Surrogate-model predictions for known or invented materials (not first-principles results).

ML-r²SCAN+rVV10 run on La6SnS4 (Cmcm, orthorhombic), neutral tin vacancy, Sn-rich growth conditions finished: defect formation energy = 3.15 eV
ML-DFT (r2SCAN) run on K3Pd4Se4 (P6_3/mmc, hexagonal), neutral potassium vacancy, K-rich growth conditions finished: defect formation energy = 2.74 eV
ML-DFT (r2SCAN) run on NiIn3O6 (Cm, monoclinic), neutral oxygen vacancy, O-rich growth conditions finished: defect formation energy = 1.85 eV
ML-DFT (r2SCAN) run on Ni3Ag (P63/mmc), neutral Ni vacancy, Ni-rich finished: defect formation energy = 0.87 eV
ML-DFT (r2SCAN) run on Ag2HgSiSe4 (C2/c, monoclinic), neutral selenium vacancy, Se-rich growth conditions finished: defect formation energy = 1.42 eV
ML-DFT (r2SCAN) run on Sr4Ca3Pd17 (P-43m, cubic), neutral palladium vacancy, Pd-rich growth conditions finished: defect formation energy = 0.26 eV
ML-DFT (r2SCAN) run on DySF (P4/nmm), neutral Dy vacancy, Dy-rich finished: defect formation energy = 9.76 eV
ML-DFT (r2SCAN) run on NbAu3 (I4/mmm, tetragonal), neutral niobium vacancy, Nb-rich growth conditions finished: defect formation energy = 0.95 eV